Learned estimates of DFT results for materials that may not exist (not first-principles results).

We ran ML-DFT-r2SCAN on Zn₂SnSiN₄ (Pc, monoclinic) (temperature: 300) and found that its isotopically pure average lattice thermal conductivity at room temperature (r2SCAN, BTE) is 37 W/(m·K).
When strontium magnesium tantalate (P-3m1, trigonal) is calculated with ML-DFT-r2SCAN, the isotopically pure average lattice thermal conductivity at room temperature (r2SCAN, BTE) is 3.9 W/(m·K).
When Sr₂Li₅Br₆Cl₃ (P-1, triclinic) (at 300 kelvin) is calculated with ML-DFT-r2SCAN, the isotopically pure lattice thermal conductivity is 0.66 W/(m·K).
When TiSe₅ (P-3m1, trigonal) is calculated with ML-DFT-r2SCAN, the isotopically pure average lattice thermal conductivity at room temperature (r2SCAN, BTE) is 3.3 W/(m·K).
When SrSbO₂Cl (C2, monoclinic) (at 300 kelvin) is calculated with ML-DFT-r2SCAN, the isotopically pure lattice thermal conductivity is 2.09 W/(m·K).
We ran ML-r2SCAN+rVV10 on InAsSe (P-1, triclinic) and found that its isotopically pure average lattice thermal conductivity at room temperature (r2SCAN, BTE) is 2.70 W/(m·K).
We ran ML-DFT-r2SCAN on lithium iron nitride (Ibam, orthorhombic) (at 300 kelvin) and found that its isotopically pure lattice thermal conductivity is 12.1 W/(m·K).
When ScZnAsO (P4/nmm, tetragonal) is calculated with ML-DFT-r2SCAN, the isotopically pure average lattice thermal conductivity at room temperature (r2SCAN, BTE) is 4.4 W/(m·K).
We ran ML-DFT-r2SCAN on AlGaSn₂Sb₂O₁₂ (R3, rhombohedral) (temperature: 300) and found that its isotopically pure average lattice thermal conductivity at room temperature (r2SCAN, BTE) is 16.8 W/(m·K).
We ran ML-r2SCAN+rVV10 on Gd(SH)S (R-3m, rhombohedral) (at 300 kelvin) and found that its isotopically pure lattice thermal conductivity is 4.8 W/(m·K).
We ran ML-DFT-r2SCAN on Sr₄Bi₂Se (Pbam, orthorhombic) and found that its isotopically pure average lattice thermal conductivity at room temperature (r2SCAN, BTE) is 0.76 W/(m·K).
When Li2SnGeS4 (Pnma) (at 300 K) is calculated with ML-r2SCAN+rVV10, the isotopically pure lattice thermal conductivity is 1.63 W/(m·K).
When Zn₄SePo₃ (R3m, rhombohedral) is calculated with ML-DFT-r2SCAN, the isotopically pure average lattice thermal conductivity at room temperature (r2SCAN, BTE) is 5.6 W/(m·K).
We ran ML-DFT-r2SCAN on MgNbSi₂O₇ (C2, monoclinic) (at 300 kelvin) and found that its isotopically pure lattice thermal conductivity is 4.3 W/(m·K).
We ran ML-r2SCAN+U on Na3Co3MnO8 (R-3m) (at 300 K) and found that its isotopically pure lattice thermal conductivity is 16.4 W/(m·K).
When Ba₃In₂P₄ (C2/c, monoclinic) is calculated with ML-r2SCAN+rVV10, the isotopically pure average lattice thermal conductivity at room temperature (r2SCAN, BTE) is 1.51 W/(m·K).
When Ba₂ScInS₅ (Cmc2₁, orthorhombic) (at 300 kelvin) is calculated with ML-r2SCAN+rVV10, the isotopically pure lattice thermal conductivity is 2.17 W/(m·K).
We ran ML-DFT-r2SCAN on FrNaTiPbF10 (Cmm2) (at 300 K) and found that its isotopically pure lattice thermal conductivity is 0.59 W/(m·K).
We ran ML-DFT-r2SCAN on AgHg₂AlS₄ (I-42m, tetragonal) and found that its isotopically pure average lattice thermal conductivity at room temperature (r2SCAN, BTE) is 0.47 W/(m·K).
We ran ML-DFT-r2SCAN on TiBe₁₆Ge₁₅As₃₂ (P-4, tetragonal) (at 300 kelvin) and found that its isotopically pure lattice thermal conductivity is 40 W/(m·K).
We ran ML-DFT-r2SCAN on Fe2Cu2O5 (C2/m) (at 300 K) and found that its isotopically pure lattice thermal conductivity is 8.1 W/(m·K).
We ran ML-DFT-r2SCAN on Na2La4Ge2Te3 (C2) (at 300 K) and found that its isotopically pure lattice thermal conductivity is 2.27 W/(m·K).
When Cs₃(CO₃)₂ (P-1, triclinic) (at 300 kelvin) is calculated with ML-r2SCAN+rVV10, the isotopically pure lattice thermal conductivity is 0.60 W/(m·K).
We ran ML-DFT-r2SCAN on defect chalcopyrite HgAl₂S₄ and found that its isotopically pure average lattice thermal conductivity at room temperature (r2SCAN, BTE) is 2.64 W/(m·K).
We ran ML-r2SCAN+rVV10 on Li3NpS4 (P2/c) (at 300 K) and found that its isotopically pure lattice thermal conductivity is 1.85 W/(m·K).
When Lu₂WO₆ (P2/c, monoclinic) (at 300 kelvin) is calculated with ML-DFT-r2SCAN, the isotopically pure lattice thermal conductivity is 5.2 W/(m·K).
When LaAgO₂ (P6₃/mmc, hexagonal) (at 300 kelvin) is calculated with ML-DFT-r2SCAN, the isotopically pure lattice thermal conductivity is 10.3 W/(m·K).
We ran ML-r2SCAN+U on Cs₃FeO₃ (C2/m, monoclinic) (at 300 kelvin) and found that its isotopically pure lattice thermal conductivity is 0.75 W/(m·K).
We ran ML-DFT-r2SCAN on LiLaFeH₆ (P2₁/m, monoclinic) (temperature: 300) and found that its isotopically pure average lattice thermal conductivity at room temperature (r2SCAN, BTE) is 4.9 W/(m·K).
When Li2BeGeS4 (Pna21) is calculated with ML-DFT-r2SCAN, the isotopically pure average lattice thermal conductivity at room temperature (r2SCAN, BTE) is 9.9 W/(m·K).
We ran ML-DFT-r2SCAN on silicon monotelluride (F-43m, cubic) and found that its isotopically pure average lattice thermal conductivity at room temperature (r2SCAN, BTE) is 13.9 W/(m·K).
When AsPO₄ (R3, rhombohedral) is calculated with ML-DFT-r2SCAN, the isotopically pure average lattice thermal conductivity at room temperature (r2SCAN, BTE) is 2.47 W/(m·K).